ML estimates for known or invented materials (not simulated directly):

* lithium protactinium iridium nitride Li$_{2}$Pa$_{2}$Ir$_{2}$N$_{5}$ (space group No. 141): ML-r2SCAN, quasi-harmonic to first order r²SCAN orientation-averaged coefficient of linear thermal expansion at room temperature 8.4 ppm/°C
* aluminum cadmium indium sulfide AlCdInS$_{4}$ (space group No. 7): ML-r2SCAN, quasi-harmonic to first order r²SCAN orientation-averaged coefficient of linear thermal expansion at room temperature 7.0 ppm/°C
* Y2Ga2Sn3 (space group C2/m): ML-r2SCAN, quasi-harmonic to first order r²SCAN orientation-averaged coefficient of linear thermal expansion at room temperature 14.3 ppm/°C
* La-In-Ni compound La$_{12}$In$_{13}$Ni$_{3}$ (space group No. 12): ML-r2SCAN, quasi-harmonic to first order r²SCAN orientation-averaged coefficient of linear thermal expansion at room temperature 13.7 ppm/°C
* Ca-Ir-Ga compound CaIrGa$_{4}$ (space group No. 51): ML-r2SCAN, quasi-harmonic to first order r²SCAN orientation-averaged coefficient of linear thermal expansion at room temperature 13.4 ppm/°C
* Zr$_{5}$Sb$_{4}$S$_{6}$ (space group No. 123): ML-r2SCAN average linear thermal expansion coefficient at room temperature 11.2 ppm/°C
* Lu-Pt compound Lu$_{5}$Pt$_{3}$ (space group No. 193): ML-r2SCAN average linear thermal expansion coefficient at room temperature 11.8 ppm/°C
* Ba-Bi compound BaBi$_{5}$ (space group No. 113): ML-r2SCAN, quasi-harmonic to first order r²SCAN orientation-averaged coefficient of linear thermal expansion at room temperature 18.9 ppm/°C
* cadmium beryllium oxide Cd$_{3}$BeO$_{4}$ (space group No. 218): ML-r2SCAN, quasi-harmonic to first order r²SCAN orientation-averaged coefficient of linear thermal expansion at room temperature 4.7 ppm/°C
* CdCuGePtS$_{4}$ (space group No. 9): ML-r2SCAN average linear thermal expansion coefficient at room temperature 8.3 ppm/°C
* TbTa$_{2}$Mn$_{8}$Nb$_{6}$Zn$_{2}$ (space group No. 123): ML-r2SCAN average linear thermal expansion coefficient at room temperature 9.2 ppm/°C
* La5Sn3Sb2Au5 (space group I4/mmm): ML-r2SCAN, quasi-harmonic to first order r²SCAN orientation-averaged coefficient of linear thermal expansion at room temperature 13.4 ppm/°C
* scandium nickel nitride Sc$_{3}$Ni$_{2}$N$_{2}$ (space group No. 166): ML-r2SCAN, quasi-harmonic to first order r²SCAN orientation-averaged coefficient of linear thermal expansion at room temperature 9.5 ppm/°C
* terbium nickel silicide TbNiSi$_{2}$ (space group No. 63): ML-r2SCAN average linear thermal expansion coefficient at room temperature 9.5 ppm/°C
* gadolinium scandium oxide Gd$_{7}$ScO$_{12}$ (space group No. 15): ML-r2SCAN average linear thermal expansion coefficient at room temperature 7.0 ppm/°C
* Bi$_{12}$GeO$_{20}$ (space group No. 197): ML-r2SCAN average linear thermal expansion coefficient at room temperature 16.2 ppm/°C
* samarium thorium carbide SmTh$_{26}$C$_{27}$ (space group No. 164): ML-r2SCAN, quasi-harmonic to first order r²SCAN orientation-averaged coefficient of linear thermal expansion at room temperature 7.7 ppm/°C
* Ba$_{3}$Ge$_{6}$O$_{12}$N$_{2}$ (space group No. 147): ML-r2SCAN average linear thermal expansion coefficient at room temperature 9.4 ppm/°C
* radium lanthanum oxide RaLa$_{2}$O$_{4}$ (space group No. 62): ML-r2SCAN average linear thermal expansion coefficient at room temperature 11.8 ppm/°C
* ordered ZnSe$_{0.5}$S$_{0.5}$ (space group No. 115): ML-r2SCAN average linear thermal expansion coefficient at room temperature 7.7 ppm/°C
* erbium tantalum oxide ErTa$_{3}$O$_{9}$ (space group No. 11): ML-r2SCAN average linear thermal expansion coefficient at room temperature 5.6 ppm/°C
* cerium iron hydride CeFeH$_{5}$ (space group No. 71): ML-r2SCAN, quasi-harmonic to first order r²SCAN orientation-averaged coefficient of linear thermal expansion at room temperature 13.5 ppm/°C
* niobium tungsten carbide Nb$_{3}$WC$_{4}$ (space group No. 221): ML-r2SCAN, quasi-harmonic to first order r²SCAN orientation-averaged coefficient of linear thermal expansion at room temperature 6.8 ppm/°C
* Fe10Si2Ni2Pd3Au (space group I-4m2): ML-r2SCAN average linear thermal expansion coefficient at room temperature 12.8 ppm/°C
* Hf$_{2}$Al$_{12}$Cr$_{3}$C$_{13}$S (space group No. 217): ML-r2SCAN average linear thermal expansion coefficient at room temperature 4.9 ppm/°C
* calcium titanium oxide Ca$_{2}$TiO$_{4}$ (space group No. 139): ML-r2SCAN average linear thermal expansion coefficient at room temperature 12.1 ppm/°C
* ZnSiAs$_{2}$ (space group No. 122): ML-r2SCAN, quasi-harmonic to first order r²SCAN orientation-averaged coefficient of linear thermal expansion at room temperature 6.5 ppm/°C
* lanthanum indium arsenide La$_{2}$InAs (space group No. 166): ML-r2SCAN, quasi-harmonic to first order r²SCAN orientation-averaged coefficient of linear thermal expansion at room temperature 10.7 ppm/°C
* CoNiAs4 (space group P21/c): ML-r2SCAN, quasi-harmonic to first order r²SCAN orientation-averaged coefficient of linear thermal expansion at room temperature 9.9 ppm/°C
* yttrium zirconium phosphide Y$_{2}$ZrP$_{2}$ (space group No. 187): ML-r2SCAN+rVV10 average linear thermal expansion coefficient at room temperature 8.3 ppm/°C
* Tb-In-Bi-Pb compound Tb$_{13}$In$_{14}$Bi$_{9}$Pb$_{3}$ (space group No. 107): ML-r2SCAN+rVV10, quasi-harmonic to first order r²SCAN orientation-averaged coefficient of linear thermal expansion at room temperature 14.0 ppm/°C
* Y5Si2Bi2Pd2 (space group Pmm2): ML-r2SCAN, quasi-harmonic to first order r²SCAN orientation-averaged coefficient of linear thermal expansion at room temperature 11.2 ppm/°C